Estimates, from a fitted model

# ML-estimated band gap [eV]; ML-estimated thermal conductivity κ [W m⁻¹ K⁻¹]; ML-estimated formation enthalpy [eV atom⁻¹]
Pr2Ge2O7 | 4.73 2.16 -2.9
Lu0.49Ho0.51VO4 | 3.67 6.5 -3.2
Mn₀.₅Zn₀.₅SiN₂ | 3.78 11.5 -1.0
KEuSiS₃.₈Se₀.₂ | 1.73 1.30 -1.5
Ir0.67S1.96Te0.04 | 1.50 8.7 -0.46
Ta₀.₉₂Nb₀.₀₈SbO₄ | 3.44 1.66 -2.4
CoGeN₂ | 1.92 26.4 -0.11
HoV₂BiS₈ | 1.01 1.11 -1.0
ZnTe0.98Pd0.02 | 2.18 9.6 -0.60
Tm₂Al₆Si₃Te₃S₃ | 1.12 7.1 -0.9
Sc2V2HgTe3S6 | 0.81 0.89 -1.1
Mn₀.₉₅Cu₀.₀₅I₂ | 4.11 1.37 -0.76
Cd₃.₈Zn₀.₂SSe₂Te | 1.64 2.24 -0.67
Sb₂Se₂.₆₂S₀.₃₈ | 1.18 0.84 -0.25
Ba₃Al₂V₄.₂P₁.₈H₆O₁₈ (R-3) | 2.04 2.19 -2.5
Na₃LiMoO₅ | 3.42 1.93 -2.1